Estimates for ideal, clean interfaces

| Compound | Functional | Remark | Result |
|---|---|---|---|
| tetragonal TiGa$_{3}$(112) deposited on L12 NbRh$_{3}$(100) | ML-estimated r2SCAN+rVV10 | - | work of separation per unit area 4.21 J m⁻² |
| orthorhombic ZrPtGe(001) deposited on tetragonal Ti$_{5}$Si$_{4}$(001) | ML-estimated r2SCAN+rVV10 | - | work of separation per unit area 3.83 J m⁻² |
| tetragonal Pd$_{4}$S(110) deposited on hexagonal NbAu$_{2}$(10$\bar{1}$0) | ML-estimated r2SCAN+rVV10 | - | work of separation per unit area 5.17 J m⁻² |
| Pnma Ni2Si(101) on Pm-3m YPt3(110) | ML-estimated r2SCAN+rVV10 | - | work of separation per unit area 4.21 J m⁻² |
| cubic VN(100) deposited on perovskite PrScO$_{3}$(100) | ML-estimated r2SCAN+rVV10 | this method failed a lab check: work of separation | work of separation per unit area 1.41 J m⁻² |
| tetragonal MoO$_{2}$(001) deposited on tetragonal Ba$_{2}$HfS$_{4}$(001) | ML-estimated r2SCAN+rVV10 | this method failed a lab check: work of separation | work of separation per unit area 1.33 J m⁻² |
| P63/mmc Lu(10-10) on R-3c PrAlO3(01-12) | ML-estimated r2SCAN+rVV10 | this method failed a lab check: work of separation | work of separation per unit area 2.24 J m⁻² |
| L12 VIr$_{3}$(100) deposited on hexagonal GaN(10$\bar{1}$0) | ML-estimated r2SCAN+rVV10 | this method failed a lab check: work of separation | work of separation per unit area 3.29 J m⁻² |
| Ca(001)/Si$_{3}$N$_{4}$(0001) (β-silicon nitride structure) interface | ML-estimated r2SCAN+rVV10 | this method failed its lab check | interface separation energy 2.24 J m⁻² |
| orthorhombic Pd$_{3}$S(001) deposited on tetragonal CuGaS$_{2}$(101) | ML-estimated r2SCAN+rVV10 | this method failed a lab check: work of separation | work of separation per unit area 1.53 J m⁻² |
| Fm-3m NiSi2(110) on Fm-3m AgCl(100) | ML-estimated r2SCAN+rVV10 | this method failed a lab check: work of separation | work of separation per unit area 0.86 J m⁻² |
| cubic Si(111) deposited on orthorhombic K$_{2}$PtS$_{2}$(011) | ML-estimated r2SCAN+rVV10 | - | work of separation per unit area 0.82 J m⁻² |
| bcc Na(110) deposited on hexagonal Re(10$\bar{1}$1) | ML-estimated r2SCAN+rVV10 | - | work of separation per unit area 1.59 J m⁻² |
| AgMg(110)/Mo$_{2}$C(101) (ζ-Fe2N structure) interface | ML-estimated r2SCAN+rVV10 | this method has passed no lab check, and failed one on pairs that react | interface separation energy 2.64 J m⁻² |
| Fd-3m YRh2(100) on Fm-3m ScSb(100) | ML-estimated r2SCAN+rVV10 | - | work of separation per unit area 2.16 J m⁻² |
| Hf(0001)/OsO$_{2}$(110) (rutile structure) interface | ML-estimated r2SCAN+rVV10 | this method has passed no lab check, and failed one on pairs that react | interface separation energy 5.16 J m⁻² |
| P42/mnm CrO2(100) on I41/amd YPO4(100) | ML-estimated r2SCAN+rVV10 | this method failed a lab check: work of separation | work of separation per unit area 0.96 J m⁻² |
| orthorhombic BaAg$_{2}$(011) deposited on orthorhombic ZrSi(001) | ML-estimated r2SCAN+rVV10 | - | work of separation per unit area 1.4 J m⁻² |
| Pnnm CrB4(001) on R-3m SrSn2As2(0001) | ML-estimated r2SCAN+rVV10 | - | work of separation per unit area 1.21 J m⁻² |
| cubic ZrN(100) deposited on trigonal MgI$_{2}$(01$\bar{1}$1) | ML-estimated r2SCAN+rVV10 | this method failed a lab check: work of separation | work of separation per unit area 0.59 J m⁻² |
| tetragonal ZrS(001) deposited on cubic BaF$_{2}$(110) | ML-estimated r2SCAN+rVV10 | this method failed a lab check: work of separation | work of separation per unit area 0.55 J m⁻² |
| Cmcm Pd3S(001) on Fm-3m SrSe(100) | ML-estimated r2SCAN+rVV10 | this method failed a lab check: work of separation | work of separation per unit area 1.36 J m⁻² |
| orthorhombic ScSi(010) deposited on tetragonal CuAu(110) | ML-estimated r2SCAN+rVV10 | - | work of separation per unit area 2.49 J m⁻² |
| orthorhombic Co$_{2}$Si(001) deposited on scheelite-type ZrGeO$_{4}$(001) | ML-estimated r2SCAN+rVV10 | this method failed a lab check: work of separation | work of separation per unit area 1.14 J m⁻² |
| tetragonal CoSn$_{2}$(110) deposited on TiO$_{2}$(100) (P4$_{2}$/mnm) | ML-estimated r2SCAN+rVV10 | this method failed a lab check: work of separation | work of separation per unit area 0.51 J m⁻² |
| P4/nmm HfSiS(001) on R-3m PdCoO2(01-15) | ML-estimated r2SCAN+rVV10 | - | work of separation per unit area 1.71 J m⁻² |
| hexagonal C(0001) deposited on tetragonal PdHg(111) | ML-estimated r2SCAN+rVV10 | - | work of separation per unit area 0.49 J m⁻² |
| tetragonal Y$_{2}$BiO$_{2}$(101) deposited on fcc Pt(111) | ML-estimated r2SCAN+rVV10 | - | work of separation per unit area 2.19 J m⁻² |
| rock-salt HgPo(100) deposited on orthorhombic FeAl$_{3}$Si$_{2}$(001) | ML-estimated r2SCAN+rVV10 | - | work of separation per unit area 1.69 J m⁻² |
| Pb(001)/ThO$_{2}$(111) (fluorite structure) interface | ML-estimated r2SCAN+rVV10 | this method failed a lab check: a work of adhesion's change between two substrates | interface separation energy 0.39 J m⁻² |
| RbLaS2(0001) on Ag5SbS4(110) | ML-estimated r2SCAN+rVV10 | - | work of separation per unit area 0.31 J m⁻² |
| orthorhombic PtSi(100) deposited on D03 Fe$_{3}$Al(111) | ML-estimated r2SCAN+rVV10 | - | work of separation per unit area 4.36 J m⁻² |